Surrogate-model predictions

Compound & Functional & Remark & Work of separation [J/m²] \\
\hline
film of La(001) on 4H-structured SiC(10$\bar{1}$0) & ML-estimated r2SCAN+rVV10 & this method failed its lab check & 3.25 \\
film of BaO(100) [Fm$\bar{3}$m] on Rb$_2$SnCl$_6$(110) [Fm$\bar{3}$m] & ML-estimated r2SCAN+rVV10 & - & 0.22 \\